ML-DFT-r2SCAN gives Zn9Co4Ni3Pt2 [P-1] a theoretical density of 10 g/cm3.